{"formula": "AuCu3/H-terminated diamond(110)", "xc": "ML-r2SCAN with HSE06 band edges", "remark": "this method failed a lab check", "barrier height Φ_Bn [eV]": 4.9}
{"formula": "CuZn(110)/single-layer MoTe2 junction", "xc": "ML-r2SCAN+rVV10 with HSE06 band edges", "remark": "this method failed a lab check", "barrier height Φ_Bn [eV]": 0.5}
{"formula": "Ta3N5(001) (Cmcm)/GdNbO4(110) (C2/c) heterojunction", "xc": "ML-r2SCAN+rVV10 with HSE06 band edges", "remark": "4f levels left out", "VBM of Ta3N5 relative to GdNbO4 [eV]": 2.2}
{"formula": "amorphous Ge47Ta18Se35", "xc": "an ML model of a learned potential", "volumetric mass density [g cm⁻³]": 5.3}
{"formula": "Al(100)/single-layer BiOCl junction", "xc": "ML-r2SCAN+rVV10 with HSE06 band edges", "remark": "this method failed a lab check", "barrier height Φ_Bn [eV]": -0.2}
{"formula": "KAgCuF6", "sg": "C2, no. 5", "xc": "ML-DFT-r2SCAN", "electron effective mass [m_0]": 13}
{"formula": "LiY2HO3", "sg": "Immm, no. 71", "case": "(011) slab, from the bulk band edges", "xc": "ML-DFT-r2SCAN", "ionization energy [eV]": 5.2}
{"formula": "In3CdN", "sg": "Pm-3m, no. 221", "xc": "ML-DFT-r2SCAN", "formation energy per atom [eV atom⁻¹]": 0.1}